Estimates for ideal, clean interfaces

{"formula": "magnesium scandium sulfide (110) [Fd-3m] on top of SrBi₂O₄(100) [C2/m]", "xc": "surrogate r2SCAN+rVV10", "work of separation [J/m²]": 0.53}
{"formula": "Pbcn V2C(010) on I4/mmm Li2CN2(101)", "xc": "surrogate r2SCAN+rVV10", "remark": "this method failed a lab check: work of separation", "work of separation [J/m²]": 1.48}
{"formula": "P63/mmc WSe2(0001) on C2/c LaNbO4(110)", "xc": "surrogate r2SCAN+rVV10", "work of separation [J/m²]": 0.39}
{"formula": "Fm-3m NdTe(100) on F-43m AlSb(100)", "xc": "surrogate r2SCAN+rVV10", "remark": "this method failed a lab check: work of separation", "work of separation [J/m²]": 1.3}
{"formula": "PrHg(110) [Pm-3m] on top of molybdenum disulfide (0001) [R3m]", "xc": "surrogate r2SCAN+rVV10", "remark": "this method failed a lab check: work of separation", "work of separation [J/m²]": 1.08}
{"formula": "yttrium sesquicarbide (100) [I-43d] on top of terbium arsenide (100) [Fm-3m]", "xc": "surrogate r2SCAN+rVV10", "work of separation [J/m²]": 1.55}
{"formula": "aluminum(111) in contact with Zr-terminated strontium zirconate (101)", "xc": "surrogate r2SCAN+rVV10", "remark": "this method failed a lab check: a work of adhesion's change between two substrates", "work of separation [J/m²]": 1.23}
{"formula": "platinum(111) [Fm-3m] on top of YGe(010) [Cmcm]", "xc": "surrogate r2SCAN+rVV10", "work of separation [J/m²]": 3.78}
{"formula": "cadmium fluoride (111) [Fm-3m] on top of gallium nitride (110) [F-43m]", "xc": "surrogate r2SCAN+rVV10", "work of separation [J/m²]": 1.58}
{"formula": "tungsten disilicide (001) [I4/mmm] on top of Ti₂AlC(0001) [P6₃/mmc]", "xc": "surrogate r2SCAN+rVV10", "work of separation [J/m²]": 4.84}
{"formula": "rhodium(111) [Fm-3m] on top of CaO₂H₂(0001) [P-3m1]", "xc": "surrogate r2SCAN+rVV10", "remark": "this method failed a lab check: work of separation", "work of separation [J/m²]": 0.57}
{"formula": "silver hexafluorotantalate (001) [P4₂/mcm] on top of HZO(001) [P2₁] [ferroelectric hafnia (100)]", "xc": "surrogate r2SCAN+rVV10", "work of separation [J/m²]": 0.98}
{"formula": "tantalum nitride (10-10) [P-6m2] on top of Mo₂GaC(10-12) [P6₃/mmc]", "xc": "surrogate r2SCAN+rVV10", "work of separation [J/m²]": 2.56}
{"formula": "cerium(111) in contact with cobalt disilicide (110)", "xc": "surrogate r2SCAN+rVV10", "remark": "this method has passed no lab check, and failed one on pairs that react", "work of separation [J/m²]": 3.51}
{"formula": "niobium diantimonide (10-1) [C2/m] on top of LaGa₂(0001) [P6/mmm]", "xc": "surrogate r2SCAN+rVV10", "work of separation [J/m²]": 2.2}
{"formula": "Hf₂Ge(112) [I4/mcm] on top of lanthanum oxide (0001) [P-3m1]", "xc": "surrogate r2SCAN+rVV10", "remark": "this method failed a lab check: work of separation", "work of separation [J/m²]": 1.77}